ML-r2SCAN+rVV10 with HSE06 band edges gives the Ta (111)/single-layer BiOCl contact (remark: this method failed a lab check) an n-type Schottky barrier of -0.59 eV.

ML-r2SCAN+rVV10 with HSE06 band edges predicts that ThGe (100) on an AlPO4 (10-10) substrate (remark: this method failed a lab check) has an n-type Schottky barrier of 0.88 eV.

ML-HSE06 hybrid DFT predicts that CsTlSnSe2 (space group C2/m) has a predicted band gap of 1.27 eV.

ML-r2SCAN+U and HSE06 predicts that tetragonal LiCrTiO4 (space group P4122, no. 91) has a static dielectric constant of 15.6.

ML-r2SCAN+rVV10 gives the Rh (110)/single-layer SnS contact an unrelaxed interfacial cleavage energy of 3.75 J/m².

ML-HSE06 hybrid DFT gives tetragonal PrOF (space group P4/nmm, no. 129) (remark: 4f levels left out) a predicted band gap of 6.36 eV.

ML-r2SCAN meta-GGA predicts that the (110) surface of Cs2GaAlSe4 (space group C2) has a specific surface energy of 0.13 J/m².

ML-DFT (PBEsol) predicts that a (0 1 1)-oriented orthorhombic In3O3N surface (space group Ima2, no. 46) has a specific surface energy of 1.11 J/m².

ML-r2SCAN+rVV10 predicts that La(111) on LiYF4(112) (scheelite structure) (remark: this method failed a lab check) has an interface separation energy of 0.72 J/m².

ML-r2SCAN+rVV10 gives tetragonal Sr23Zn8ReTe24S8 (space group P-42m, no. 111) a B_0 of 40.9 GPa.

ML-r2SCAN meta-GGA predicts that the (20-1) surface of Na6Pd5Sn (space group P2/m) has a work function of 2.73 eV.

an ML model of a dielectric-dependent hybrid + spin-orbit coupling predicts that β-(Al0.125Ga0.875)2O3/β-Ga2O3 on β-Al0.75Ga1.25O3(001) (remark: this method failed a lab check) has a conduction band offset (β-Ga2O3 relative to β-Al0.25Ga1.75O3) of -0.20 eV.

ML-r2SCAN meta-GGA gives a neutral C-site vacancy in rhombohedral ThNbC2 (space group R-3m, no. 166) (C-rich conditions) a formation enthalpy of 0.45 eV.

ML-r2SCAN+rVV10 gives a neutral B vacancy in Ca3B2P4 (space group I-42d) (B-rich) a formation enthalpy of 1.69 eV.

ML-r2SCAN+rVV10 with HSE06 band edges predicts that a Zr (0001)/MgF2 (101) stack has an n-type Schottky barrier of 2.49 eV.

ML-r2SCAN meta-GGA predicts that hexagonal ScCu6Ga4 (space group P-6m2, no. 187) has a plasma frequency ω_p of 5.41 eV.